{"formula": "Mg(0001)/andalusite-structured Al2SiO5(001)", "xc": "ML-r2SCAN+rVV10", "remark": "this method failed a lab check", "ideal work of separation [J m-2]": 0.9}
{"formula": "Pb(111)/sinoite-structured Si2N2O(010)", "xc": "ML-r2SCAN+rVV10", "remark": "this method failed a lab check", "ideal work of separation [J m-2]": 0.9}
{"formula": "Ta(110)/orthorhombic perovskite-structured CaSnO3(001)", "xc": "ML-r2SCAN+rVV10", "remark": "this method failed a lab check", "ideal work of separation [J m-2]": 3.9}
{"formula": "Ir(001) on Nb2O5(110) (B-type pentoxide structure)", "xc": "ML-r2SCAN+rVV10", "remark": "this method failed a lab check", "ideal work of separation [J m-2]": 1.4}
{"formula": "Bi(0001) on TiAl-ended Ti3AlN(001) (antiperovskite structure)", "xc": "ML-r2SCAN+rVV10", "remark": "this method failed a lab check", "ideal work of separation [J m-2]": 1.3}
{"formula": "Cu(111) on Si3N4(0001) (β-silicon nitride structure)", "xc": "ML-r2SCAN+rVV10", "remark": "this method failed a lab check", "ideal work of separation [J m-2]": 1.7}
{"formula": "Au(111)/rock salt-structured SrO(110)", "xc": "ML-r2SCAN+rVV10", "remark": "this method failed a lab check", "ideal work of separation [J m-2]": 1.2}
{"formula": "CuPd(110) on MgCO3(10−14) (calcite structure)", "xc": "ML-r2SCAN+rVV10", "remark": "this method failed a lab check", "ideal work of separation [J m-2]": 0.6}
{"formula": "Al(111) on W2C(101) (ζ-Fe2N structure)", "xc": "ML-r2SCAN+rVV10", "remark": "this method failed a lab check", "ideal work of separation [J m-2]": 3.4}
{"formula": "Ta(110)/BaO-terminated cubic perovskite-structured BaSnO3(001)", "xc": "ML-r2SCAN+rVV10", "remark": "this method failed a lab check", "ideal work of separation [J m-2]": 1.2}
{"formula": "Na(110)/C-terminated ζ-Fe2N-structured W2C(110)", "xc": "ML-r2SCAN+rVV10", "remark": "this method failed a lab check", "ideal work of separation [J m-2]": 1.5}
{"formula": "Sr(001)/Hf-terminated orthorhombic perovskite-structured SrHfO3(101)", "xc": "ML-r2SCAN+rVV10", "remark": "this method failed a lab check", "ideal work of separation [J m-2]": 1.3}
{"formula": "RuAl(110) on TaB(111) (CrB structure)", "xc": "ML-r2SCAN+rVV10", "remark": "this method failed a lab check", "ideal work of separation [J m-2]": 4.6}
{"formula": "RuAl(110)/sinoite-structured Si2N2O(110)", "xc": "ML-r2SCAN+rVV10", "remark": "this method failed a lab check", "ideal work of separation [J m-2]": 2.1}
{"formula": "Au(001)/scheelite-structured BaWO4(101)", "xc": "ML-r2SCAN+rVV10", "remark": "this method failed a lab check", "ideal work of separation [J m-2]": 0.5}
{"formula": "Al(111)/monoclinic tungsten trioxide-structured WO3(−101)", "xc": "ML-r2SCAN+rVV10", "remark": "this method failed a lab check", "ideal work of separation [J m-2]": 1.1}
{"formula": "Sb(0001)/molybdenum disilicide-structured WSi2(001)", "xc": "ML-r2SCAN+rVV10", "remark": "this method failed a lab check", "ideal work of separation [J m-2]": 1.1}
{"formula": "Ru(0001)/cubic perovskite-structured SrMoO3(110)", "xc": "ML-r2SCAN+rVV10", "remark": "this method failed a lab check", "ideal work of separation [J m-2]": 2.4}
{"formula": "Au(001) on Al-ended Ti2AlC(0001) (211 MAX structure)", "xc": "ML-r2SCAN+rVV10", "remark": "this method failed a lab check", "ideal work of separation [J m-2]": 3.2}
{"formula": "Os(0001)/Zr-terminated orthorhombic perovskite-structured SrZrO3(101)", "xc": "ML-r2SCAN+rVV10", "remark": "this method failed a lab check", "ideal work of separation [J m-2]": 1.6}
{"formula": "Sb(0001)/rock salt-structured NbC(001)", "xc": "ML-r2SCAN+rVV10", "remark": "this method failed a lab check", "ideal work of separation [J m-2]": 0.7}
{"formula": "Ca(001) on Al2O3(0001) (corundum structure)", "xc": "ML-r2SCAN+rVV10", "remark": "this method failed a lab check", "ideal work of separation [J m-2]": 1.6}
{"formula": "TiN(001) on CuAlO2(01−12) (delafossite structure)", "xc": "ML-r2SCAN+rVV10", "remark": "this method failed a lab check", "ideal work of separation [J m-2]": 1.1}
{"formula": "Os(0001)/B-terminated CuAl2-structured Ta2B(001)", "xc": "ML-r2SCAN+rVV10", "remark": "this method failed a lab check", "ideal work of separation [J m-2]": 5.6}